These calculated values have been blurred a little, so none is exact

approximate HSE06 predicts that P on interstitial sites, q = +5 in GeO2 in P3121 (α-quartz) has a hopping barrier for long-range diffusion (along [0 0 1]) of 2.33 eV. approximate HSE06 predicts that a Cl atom occupying an O site next to an O vacancy in cuprite (Cu2O) (remark: the host may rearrange around Cl_O(-1)) has a reaction energy gain for Cl_O(-1) + v_O(0) → Cl_O–v_O(-1) of 0.18 eV. approximate HSE06 predicts that a complex of titanium at a hafnium site and interstitial lithium in monoclinic HfO2 in P21/c has a +2/+1 level relative to the VBM of 0.25 eV. approximate HSE06 gives the C_O-W_Hf pair in HfZrO4 in Pc (an ordered alloy) a binding energy in the neutral charge state of 3.56 eV. approximate HSE06 predicts that Si on Al's site next to Ti on Al's site in α-Al2O3 has a 0/-1 charge-state transition energy above the VBM of 7.09 eV. approximate HSE06 predicts that diffusing In interstitials carrying total charge +3 in SiC in F-43m (3C) has a diffusion barrier (in all three dimensions) of 3.69 eV. approximate HSE06 predicts that the Ge_Si-Mg_Si pair in β-Si3N4 has a neutral-state association energy of 0.26 eV. approximate HSE06 predicts that a Zn_Sn substitution in rutile SnO2 has an energy of the -1/-2 transition above the valence band top of 1.06 eV. approximate HSE06 predicts that the 1NN complex of one Zn atom in place of a host Ga atom with Zr occupying one Ga site in β-Ga2O3 has a E_B (neutral) of 3.8 eV. approximate HSE06 predicts that the first-neighbour pair formed by a vacancy on the O sublattice and substitutional F on the O site in periclase (MgO) has a E_C − ε(+2/+1) of 3.04 eV. approximate HSE06 predicts that substitutional In on the Ga site directly beside P substituting for N in wurtzite GaN in P63mc has a binding energy in the neutral charge state of -0.7 eV. approximate HSE06 gives substitutional Mg on the Si site in the first coordination shell of the B-on-Si substitution in α-quartz SiO2 a ε(0/-1) above the valence band maximum of 3.86 eV. approximate HSE06 gives the O vacancy next to Al substituting for Ti in rutile TiO2 in P42/mnm (remark: sensitive to the host's soft mode) a thermodynamic +2/+1 level above the valence band of 0.36 eV. approximate HSE06 gives a nearest-neighbor pair of interstitial C and Be replacing a C atom in diamond (remark: Be_C–C_i(0) has rearranged away from the named sites) a binding energy (positive if they attract) (between neutral defects) of 6.8 eV. approximate r2SCAN predicts that vacancy-mediated N_O (V_O partner), q = -1 in Y3Al5O12 (garnet) (remark: At the highest saddle the closed shell isn't the lowest electronic state) has a migration barrier (along [1 -1 -1]) of 3.43 eV. approximate HSE06 gives the nearest-neighbour configuration of the Ti_Al substitutional defect and H at an interstitial site in wurtzite AlN in P63mc a 0/-1 level below the conduction band minimum of 1.24 eV.